Crystal & Space group & Case & Theory & Remark & Result \\
\hline
(10$\bar{1}$7) Th$_{4}$ZnGe$_{3}$ surface & R$\bar{3}$m & - & ML-r²SCAN+rVV10 & - & E$_{vac}$ − E$_{F}$ 3.51 eV \\
TaV$_{9}$Zn$_{6}$Au$_{5}$ & Pmmm & - & ML-r²SCAN & - & shear modulus G 58 GPa \\
MgWSiN$_{4}$ & R3 & magnesium-on-tungsten antisite & ML-r²SCAN with HSE06 band edges & further charges may be stable & (+/0) thermodynamic transition level above the valence band edge 1.43 eV \\
Al$_{0.125}$Ga$_{0.875}$As$_{0.625}$Sb$_{0.375}$–Ga$_{0.125}$In$_{0.875}$P heterointerface (substrate: InAs(110)) & - & - & ML-HSE06+SOC & this method failed a lab check & E$_{c}$(In$_{0.875}$Ga$_{0.125}$P) - E$_{c}$(Al$_{0.125}$Ga$_{0.875}$As$_{0.625}$Sb$_{0.375}$) -0.04 eV \\
silver & - & single chromium impurity atom & ML-r²SCAN & - & heat of solution with respect to the pure elemental solute 0.70 eV \\
(0001) Sc$_{3}$NbC$_{4}$ surface & R$\bar{3}$m & - & ML-r²SCAN & - & surface energy σ 2.38 J/m² \\
Ni3Cu4Ge2 & P-62m & - & ML-r²SCAN & - & estimated E$_{g}$ 0.00 eV \\
AgInP$_{2}$Se$_{6}$ bilayer & - & - & ML-r²SCAN+rVV10 & this method failed a lab check & work of separation 0.266 J/m² \\
Al$_{0.6875}$In$_{0.3125}$P–AlP$_{0.3125}$As$_{0.6875}$ heterointerface (substrate: AlAs$_{0.5625}$P$_{0.4375}$(001)) & - & - & ML-HSE06+SOC & this method failed a lab check & E$_{v}$(In$_{0.3125}$Al$_{0.6875}$P) - E$_{v}$(AlAs$_{0.6875}$P$_{0.3125}$) -0.18 eV \\
amorphous Co42Si38Hf20 oxynitride with 45% N & - & - & ML-r²SCAN+rVV10 & a learned potential made the glass & energy of formation from the elements -1.89 eV per atom \\
(0001) CaZnSi surface & P$\bar{6}$m2 & - & ML-r²SCAN & - & E$_{vac}$ − E$_{F}$ 1.72 eV \\
Rh$_{3}$GeP$_{7}$ & P2$_{1}$/m & - & ML-r²SCAN & - & formation energy -0.58 eV per atom \\
Si$_{3}$Ge covered by amorphous Si$_{0.9}$Mg$_{0.1}$O$_{1.9}$ & - & - & ML-r²SCAN with hybrid band edges & a learned potential made the glass; this method failed a lab check & ΔE$_{c}$ (barrier for electrons) 3.23 eV \\
EuAgTiO4 & Pbcm & (121) surface & ML-r²SCAN & - & surface energy σ 0.92 J/m² \\
amorphous Al$_{2}$O$_{3}$ covered by W$_{3}$Tc & - & - & ML-r²SCAN & a learned potential made the glass & unrelaxed work of separation 2.42 J/m² \\
I4/mmm Ca2ZnN2(001) on P4/mmm K2PtCl4(001) & - & - & ML-r²SCAN+rVV10 with HSE06 band edges & - & E$_{v}$(Ca$_{2}$ZnN$_{2}$) - E$_{v}$(K$_{2}$PtCl$_{4}$) 2.53 eV \\
Si(110)/ScAl$_{3}$ interface & - & - & ML-r²SCAN & - & interface energy 0.89 J/m² \\
CrPd$_{8}$Au$_{2}$ & C2/m & - & ML-r²SCAN & - & plasma frequency ω$_{p}$ 3.52 eV \\
amorphous Ag8Sb79Te13 & - & - & ML-r²SCAN+rVV10 & a learned potential made the glass & density ρ 6.37 g/cm³ \\
Pnma Sr$_{2}$Si(001)/P4/nmm PbBrF(001) junction & - & - & ML-r²SCAN+rVV10 with HSE06 band edges & - & E$_{v}$(Sr$_{2}$Si) - E$_{v}$(PbBrF) 3.11 eV \\
Im$\bar{3}$m Na(110) deposited on C2/m As$_{2}$Te$_{3}$(001) & - & - & ML-r²SCAN+rVV10 with HSE06 band edges & this method failed a lab check & φ$_{Bn}$ -0.08 eV \\
Nb$_{10}$Fe$_{3}$Cu$_{8}$Rh & I$\bar{4}$m2 & - & ML-r²SCAN & - & formation energy 0.00 eV per atom \\
amorphous Ta49Ge26La25 oxynitride with 29% N & - & - & an ML model of a learned potential & - & density ρ 6.09 g/cm³ \\
Mn$_{12}$Al$_{29}$V$_{3}$Cr$_{2}$ & R$\bar{3}$m & - & ML-r²SCAN & - & plasma frequency ω$_{p}$ 1.96 eV \\